# Properties predicted by machine learning for known or invented materials (not simulated directly)

Calculations on triclinic Mg₄Sc₅In₃S₁₆ (P1, no. 1) with ML-r2SCAN+rVV10 yield a formation energy of -1.66 eV atom⁻¹.
With ML-r2SCAN+rVV10, we obtain for orthorhombic Sr₃LaZnPtO₈ (Amm2, no. 38) a formation energy of -2.45 eV atom⁻¹.
With ML-HSEsol, we obtain for cubic La₃AsS₃ (P2₁3, no. 198) a formation energy of -2.24 eV atom⁻¹.
Calculations on monoclinic AlSiNSeF₂ (P2₁/c, no. 14) with ML-r2SCAN+rVV10 yield a formation energy of -2.27 eV atom⁻¹.